Surrogate-model predictions

Task: estimate the ML-predicted r²SCAN+rVV10 result for a Pm-3m YbIn (111)/P63/mmc Tm (0001) stack.
Answer: W_sep 2.4 J m-2

Q: What does ML-predicted r²SCAN+rVV10 give for a Pm-3m TaIr3 (100)/Pm-3m CoAl (110) stack?
A: The W_sep is 5.2 J m-2.

Q: What does ML-predicted r²SCAN+rVV10 give for a Fm-3m Cu (110)/P63/mmc Pt2Si3 (10-10) stack?
A: The W_sep is 2.9 J m-2.

Q: What does ML-predicted r²SCAN+rVV10 give for Pbam Ca2SnO4(010) on P4/nmm PbClF(001)?
A: The W_sep is 0.7 J m-2.

Q: What does ML-predicted r²SCAN+rVV10 give for a P63/mmc Er (0001)/I-42d AgAlTe2 (101) stack (remark: this method failed a lab check: work of separation)?
A: The W_sep is 2 J m-2.

Task: estimate the ML-predicted r²SCAN+rVV10 result for P42/mnm V8N(100) on Fm-3m NaCl(100) (remark: this method failed a lab check: work of separation).
Answer: W_sep 0.6 J m-2

Task: estimate the ML-predicted r²SCAN+rVV10 result for an Im-3m Ta (100)/P63/mmc Cr2AlC (0001) stack.
Answer: W_sep 4.8 J m-2

Task: estimate the ML-predicted r²SCAN+rVV10 result for Fm-3m Au(111) on Pm-3n Nb3Pt(111).
Answer: W_sep 3.6 J m-2

Task: estimate the ML-predicted r²SCAN+rVV10 result for a P-6m2 WC (10-10)/P42/mnm MgF2 (110) stack (remark: this method failed a lab check: work of separation).
Answer: W_sep 0.6 J m-2

Q: What does ML-predicted r²SCAN+rVV10 give for a P63/mmc Sr (10-11)/Pnma Sr2Sn (001) stack (remark: this method failed a lab check: work of separation)?
A: The W_sep is 0.7 J m-2.

Q: What does ML-predicted r²SCAN+rVV10 give for P3121 Se(10-10) on Pnma PbCl2(001)?
A: The W_sep is 0.2 J m-2.

Q: What does ML-predicted r²SCAN+rVV10 give for Pm-3m FeCo(110) on Pnma PdGe(111)?
A: The W_sep is 3.5 J m-2.

Q: What does ML-predicted r²SCAN+rVV10 give for a Pm-3m CuAu3 (111)/P3121 GaPO4 (0001) stack (remark: this method failed a lab check: work of separation)?
A: The W_sep is 1.3 J m-2.

Task: estimate the ML-predicted r²SCAN+rVV10 result for the Co (0001)/GeO2 (100) (rutile type) interface (remark: this method failed a lab check: a work of adhesion's change between two substrates).
Answer: W_sep 1.3 J m-2

Q: What does ML-predicted r²SCAN+rVV10 give for a P63/mmc Cr2AlC (10-10)/P63/mmc Mo2GaC (0001) stack?
A: The W_sep is 3.6 J m-2.

Task: estimate the ML-predicted r²SCAN+rVV10 result for a Pnma Pt2Ge3 (100)/I-42d MgGeP2 (110) stack (remark: this method failed a lab check: work of separation).
Answer: W_sep 1.7 J m-2

Q: What does ML-predicted r²SCAN+rVV10 give for P63/mmc Be(0001) on I4/mmm Ba2ZnN2(110) (remark: this method failed a lab check: work of separation)?
A: The W_sep is 1 J m-2.

Task: estimate the ML-predicted r²SCAN+rVV10 result for a Fd-3m YIr2 (111)/Fm-3m LuS (100) stack.
Answer: W_sep 2.4 J m-2

Task: estimate the ML-predicted r²SCAN+rVV10 result for a C2/m NbTe2 (20-1)/Fm-3m Cu (110) stack.
Answer: W_sep 1.3 J m-2

Q: What does ML-predicted r²SCAN+rVV10 give for the Sn (100)/zircon-structured YVO4 (100) interface (remark: this method failed a lab check: a work of adhesion's change between two substrates)?
A: The W_sep is 0.4 J m-2.

Q: What does ML-predicted r²SCAN+rVV10 give for a P-3m1 Nd2O2S (0001)/I4/mmm Ba2ZrS4 (001) stack?
A: The W_sep is 0.6 J m-2.

Task: estimate the ML-predicted r²SCAN+rVV10 result for P63/mmc VP(10-10) on Fd-3m Ge(110) (remark: this method failed a lab check: work of separation).
Answer: W_sep 1.7 J m-2

Task: estimate the ML-predicted r²SCAN+rVV10 result for a Fm-3m HfN (100)/P-6m2 GaSe (0001) stack (remark: this method failed a lab check: work of separation).
Answer: W_sep 1 J m-2

Task: estimate the ML-predicted r²SCAN+rVV10 result for P6/mmm LaGa2(0001) on P312 SrGeTeO6(11-22) (remark: this method failed a lab check: work of separation).
Answer: W_sep 4 J m-2